Estimates for ideal, clean interfaces

Ag(100)/CsBr(100) junction
functional: ML-r2SCAN+rVV10
remark: this method failed a lab check: work of separation
work of separation per unit area: 0.38 J/m^2

Ni₂In₃(10-10)/Cu₃Al(001) junction
functional: ML-r2SCAN+rVV10
work of separation per unit area: 3.26 J/m^2